Output of a DFT surrogate (not calculations)

We ran ML-r2SCAN with HSE06 band edges on the Sc2Pt/ZnO(000-1) metal-semiconductor junction (remark: this method failed a lab check) and found that its n-type barrier height is -0.1 eV.
We ran ML-r2SCAN with HSE06 band edges on the Ti2AlC/H-terminated diamond(110) metal-semiconductor junction (remark: this method failed a lab check) and found that its n-type barrier height is 4.9 eV.
We ran ML-r2SCAN with HSE06 band edges on the Ni5Ga3/β-Ga2O3(-201) metal-semiconductor junction (remark: this method failed a lab check) and found that its n-type barrier height is 0.6 eV.
When the YSe/GaN(10-10) metal-semiconductor junction is calculated with ML-r2SCAN with HSE06 band edges (remark: this method failed a lab check), the n-type barrier height is 0.8 eV.
When the PdSn3/diamond(111) metal-semiconductor junction is calculated with ML-r2SCAN with HSE06 band edges (remark: this method failed a lab check), the n-type barrier height is 4.1 eV.
When ScGa2 on AlGaSb2(001) is calculated with ML-r2SCAN with HSE06 band edges (remark: this method failed a lab check), the n-type barrier height is 0.4 eV.
When YCu5 on 6H-SiC(0001) is calculated with ML-r2SCAN with HSE06 band edges (remark: this method failed a lab check), the n-type barrier height is 1.2 eV.
We ran ML-r2SCAN with HSE06 band edges on the TiNi2Ga/AlN(000-1) metal-semiconductor junction (remark: this method failed a lab check) and found that its n-type barrier height is 2.2 eV.
We ran ML-r2SCAN with HSE06 band edges on the Ti3Pd5/Ge(110) metal-semiconductor junction (remark: this method failed a lab check) and found that its n-type barrier height is 0.6 eV.
When the YC2/diamond(110) metal-semiconductor junction is calculated with ML-r2SCAN with HSE06 band edges (remark: this method failed a lab check), the n-type barrier height is 4.2 eV.
We ran ML-r2SCAN with HSE06 band edges on the Ti3Ga/SiGe(100) metal-semiconductor junction (remark: this method failed a lab check) and found that its n-type barrier height is 0.5 eV.
We ran ML-r2SCAN with HSE06 band edges on the Mg/AlGaN2(0001) metal-semiconductor junction (remark: this method failed a lab check) and found that its n-type barrier height is 1.2 eV.